Estimates for ideal, clean interfaces

At the ML-predicted r2SCAN+rVV10 level, tetragonal Mo5Ge3(100) on cubic V3Ge(100) shows a work of separation (WoS) of 3.6 J m⁻².

According to ML-predicted r2SCAN+rVV10, cubic Ca3SnO(100) on cubic OsSi(100) has a work of separation (WoS) of 2 J m⁻².

According to ML-predicted r2SCAN+rVV10, Fm-3m Cu(110) on R32 Ni3S2(21-31) has a work of separation (WoS) of 1.7 J m⁻².

At the ML-predicted r2SCAN+rVV10 level, Pnnm PtGe2(010) on P42/mnm TiO2(100) (remark: this method failed a lab check: work of separation) shows a work of separation (WoS) of 0.7 J m⁻².

According to ML-predicted r2SCAN+rVV10, Pnma Ca2Si(001) on Fm-3m CaS(100) has a work of separation (WoS) of 0.7 J m⁻².

According to ML-predicted r2SCAN+rVV10, orthorhombic Pd3Te2(110) on trigonal Pr2O2S(0001) (remark: this method failed a lab check: work of separation) has a work of separation (WoS) of 0.8 J m⁻².

At the ML-predicted r2SCAN+rVV10 level, orthorhombic Ba3P4(010) on hexagonal MoTe2(0001) shows a work of separation (WoS) of 0.4 J m⁻².

According to ML-predicted r2SCAN+rVV10, cubic AlP(110) on orthorhombic SrTa2O6(100) has a work of separation (WoS) of 1.5 J m⁻².

According to ML-predicted r2SCAN+rVV10, cubic Ir(100) on rhombohedral Bi2Te2S(0001) (remark: this method failed a lab check: work of separation) has a work of separation (WoS) of 1.7 J m⁻².

At the ML-predicted r2SCAN+rVV10 level, tetragonal Zr2Ni(110) on cubic VRh3(110) shows a work of separation (WoS) of 5.5 J m⁻².

According to ML-predicted r2SCAN+rVV10, P4/mmm MnPt(001) on Fm-3m Pd(111) has a work of separation (WoS) of 4.5 J m⁻².

According to ML-predicted r2SCAN+rVV10, cubic TbMg(111) on trigonal HfTe2(0001) has a work of separation (WoS) of 1.8 J m⁻².

According to ML-predicted r2SCAN+rVV10, hexagonal Ti(0001) on orthorhombic ZrPtGe(100) has a work of separation (WoS) of 4.2 J m⁻².

According to ML-predicted r2SCAN+rVV10, P63/mmc C(0001) on P42/mnm MoO2(001) has a work of separation (WoS) of 0.5 J m⁻².

According to ML-predicted r2SCAN+rVV10, cubic TbMg(110) on monoclinic BiSe2(100) (remark: this method failed a lab check: work of separation) has a work of separation (WoS) of 2.4 J m⁻².

At the ML-predicted r2SCAN+rVV10 level, hexagonal Ti3Se4(10-10) on cubic SrHg(110) shows a work of separation (WoS) of 1.2 J m⁻².